Estimates, from a fitted model

For each compound: ML-estimated band gap [electronvolts]; ML-estimated average volume per atom [Å³ per atom]; ML-estimated highest phonon frequency [THz]; ML-estimated enthalpy of formation from the elements [eV/at.]; ML-estimated Debye θ [kelvin]
AgFe(SO4)2, 2.16, 12.5, 37, -1.44, 377
monoclinic Cu0.99Fe0.01O [C2/c, no. 15], 1.58, 10.5, 17, -0.79, 336
KCl0.04Br0.96, 7.19, 36, 3.9, -2.05, 171
HfPb2I8, 1.97, 41, 5.2, -0.78, 102
Ba6Ca2F10O9Ti3, 3.65, 15.4, 24, -3.74, 347
RbYO2, 5.58, 17.0, 14, -3.03, 400
Rb2Cd(SnS3)2, 2.56, 29, 11, -0.89, 181
In2NiSe2S2, 0.99, 23, 11, -0.62, 198
orthorhombic LaNd0.5Y2.5O6 [Cmc2_1, no. 36], 5.52, 15.5, 19, -3.85, 437
Na4SnS3, 2.45, 24, 8.7, -1.06, 269
H9N7O2Sc, 4.74, 9.1, 100, -0.40, 350
Gd2SO6, 6.58, 12.4, 33, -3.02, 386
Y2Be2Cu2Si3O13, 3.39, 11.0, 34, -2.93, 579
K2AgAuBr6, 1.43, 32, 6.9, -0.98, 124
AlCu2K2S4, 2.51, 22, 14, -1.09, 268
Cs2Na2Se3, 1.65, 34, 6.9, -1.13, 158